Estimates, from a fitted model

For each compound: ML-estimated C12 [gigapascals]; ML-estimated bulk modulus [GPa]; ML-estimated formation enthalpy [eV/atom]; ML-estimated hardness [gigapascals]
ScInAg2S4: 55 63 -0.95 1.73
K0.85Na0.15: 3.4 3.75 0.00 0.111
BrO (F-43m, no. 216): 6.8 8.6 -0.03 0.75
Sn0.75Al0.25: 49 54 -0.08 0.90
Al3C3N4: 57 88 -0.59 10.9
Ho2Zr2O7: 100 169 -3.84 12.6
NbP9Ru3: 110 192 -0.61 13.0
Zr6V7Sn5: 90 121 -0.41 5.8
F (Fm-3m, no. 225): 3.5 4.10 -0.16 0.52
ScN0.87O0.09S0.01: 100 202 -2.24 21.5
NaRhF4: 40 57 -2.23 3.12
AlCu2Se: 69 86 -0.35 2.52
Ce0.86La0.14S1.97: 43 77 -2.14 3.47
Nb1.18Co11.82: 120 185 -0.07 4.96
Mg4Al (P4/nmm, no. 129): 27 42.5 -0.03 1.32
Pd0.63Rh0.37: 170 215 0.03 0.88
Pt0.54Ag0.46 (I4/mmm): 150 190 0.01 2.16
Mg0.92Mn0.08H2O2 (P-3m1, no. 164): 45 42.2 -1.86 3.34
Li0.368Na0.032WO3: 62 102 -2.22 6.6
La0.98Ba0.02: 19 26.3 -0.02 0.426
Mg0.68Nb0.32PbO3: 79 112 -2.07 5.8
Sr4Sm4Co3PdO15: 90 139 -2.78 7.9
SiP5: 23 34.4 -0.12 5.7
CuBrF: 24 22.7 -1.09 1.51
NbClO4: 24 28.9 -1.26 2.78
Gd2Mn2O7: 120 203 -2.88 13.1
SrCa0.48Nb0.52O3: 100 125 -3.23 6.9
CrCoRh: 160 207 -0.04 2.29
RbSe: 11 16.3 -1.09 0.65
Pd0.87Au0.13 (Fm-3m): 170 189 -0.04 1.05
Mg0.99Cr0.01H2O2: 42 40.7 -1.92 3.81
Zr0.7Ti0.3C0.94: 110 221 -1.04 26.1